| formula | symmetry | theory | estimated energy gap [eV] |
|---|---|---|---|
| Pt₇MnIr₂ | P1̄ | ML-r²SCAN+rVV10 | 0.00 |
| Li5Fe3As2S10 | P-1 | ML-r²SCAN+U | 0.83 |